LuRbGeS3 in P21/m, (20-1) facet by ML-r²SCAN+rVV10 => VBM depth below vacuum 3.85 eV
Ti3Au on AlGaN2(10-10) by ML-r²SCAN => areal energy density of the interface -0.20 J m⁻²
amorphous La2O3–HfO2 (68.1 mol% La2O3, 31.9 mol% HfO2) by ML-r²SCAN+rVV10 (remark: a learned potential made the glass) => formation energy relative to the pure elements -3.71 eV per atom
AgAc5Hf2(BTe3)8 in R-3 by ML-r²SCAN => G 12.4 GPa
IrNaK3O6 in R-3c by ML-r²SCAN => heat of formation -1.32 eV per atom
Mo (111)/single-layer GeS contact by ML-r²SCAN+rVV10 with HSE06 band edges (remark: this method failed a lab check) => Ec − EF at the interface 1.08 eV
Zn2ScCa in P4/mmm by ML-r²SCAN (remark: without LO-TO splitting) => highest Γ-point phonon frequency 224 cm⁻¹
HfMgN2 in I-42d by ML-HSE06 => optical permittivity ε_opt 4.99
Re (0001)/single-layer GeSe contact by ML-r²SCAN+rVV10 with HSE06 band edges (remark: this method failed a lab check) => Ec − EF at the interface 0.90 eV
Sr4N2BrCl in R-3m by ML-HSE06 => estimated band gap 2.91 eV
AlAs1−xSbx (x = 0.3125)/GaAs1−xSbx (x = 0.5625) heterostructure, strained to In0.625Al0.375As (001) by ML-HSE06 + SOC (remark: this method failed a lab check) => conduction band offset (second layer relative to the first layer) -0.25 eV
Pd7Sn2Ni4FeY in Cmmm by ML-r²SCAN => G 60 GPa
MgSc2O4 in I4/mmm by ML-r²SCAN+U+rVV10 => G 97 GPa
BiAgSiS4 in I-4 by ML-r²SCAN+rVV10 => static relative permittivity 23.1
Sn24H30N4O6P2 in P-1 by ML-r²SCAN+rVV10 => heat of formation -0.32 eV per atom
CuRhZr in P4/nmm, (001) facet by ML-r²SCAN => surface energy γ 1.82 J m⁻²